These calculated values have been blurred a little, so none is exact

Calculations on interstitial H next to interstitial H in InGaZnO4 [P2/m] (an ordered alloy) with approximate HSE06 (remark: at or just beyond a band edge in HSE06) yield a charge-state transition level (2+/0) under the CBM of -0.6 eV. With approximate HSE06, we obtain for Ti on Hf's site next to interstitial H in HfO2 [Pca21] a charge-state transition level (2+/+) under the CBM of 5.72 eV. With approximate HSE06, we obtain for an O vacancy (V(O)) in zircon-type HfSiO4 a charge-state transition level (0/2-) under the CBM of 1.05 eV. Calculations on a vacancy–H defect pair (V(O)–H(i)) in wurtzite BeO with approximate HSE06 (remark: the atom fills the vacancy) yield a charge-state transition level (3+/+) under the CBM of 8.41 eV.